Machine-learning estimates, not calculations

[ML-predicted r2SCAN+rVV10] Pm-3m MgPd(111) on Fm-3m Co2MnSi(110): W_sep = 2.97 J/m^2
[ML-predicted r2SCAN+rVV10] orthorhombic RuAs2(010)/trigonal SrSb2O6(11-20) interface: W_sep = 1.86 J/m^2
[ML-predicted r2SCAN+rVV10] cubic CuS2(100)/cubic NaCl(100) interface (remark: this method failed a lab check: work of separation): W_sep = 0.35 J/m^2
[ML-predicted r2SCAN+rVV10] cubic PdAs2(111)/hexagonal Y5Ge3(0001) interface: W_sep = 2.96 J/m^2
[ML-predicted r2SCAN+rVV10] cubic V3Si(100)/hexagonal Mg(10-10) interface: W_sep = 2.19 J/m^2
[ML-predicted r2SCAN+rVV10] trigonal TiTe2(0001)/tetragonal TaP(103) interface: W_sep = 0.52 J/m^2
[ML-predicted r2SCAN+rVV10] R-3c IrF3(01-12) on Pnma LaFeO3(110): W_sep = 2.11 J/m^2
[ML-predicted r2SCAN+rVV10] orthorhombic Ag3Sn(100)/cubic LaPb3(111) interface: W_sep = 1.41 J/m^2
[ML-predicted r2SCAN+rVV10] Fd-3m Ge(100) on Fm-3m Rb2S(111): W_sep = 0.47 J/m^2
[ML-predicted r2SCAN+rVV10] orthorhombic Ni2Si(101)/tetragonal YSi2(001) interface: W_sep = 3.05 J/m^2
[ML-predicted r2SCAN+rVV10] K-terminated KMgF3(001) covered by Ba(110) (remark: this method failed a lab check: a work of adhesion's change between two substrates): W_sep = 0.25 J/m^2
[ML-predicted r2SCAN+rVV10] orthorhombic CsS(101)/monoclinic GdTaO4(001) interface: W_sep = 0.31 J/m^2